Estimates from a network trained on simulations for real and hypothetical materials (not first-principles results).

| compound | functional | remark | separation work [J m⁻²] |
|---|---|---|---|
| W(110) on YAlO3(010) (orthorhombic perovskite structure) | ML-r2SCAN+rVV10 | this method failed a lab check | 2.6 |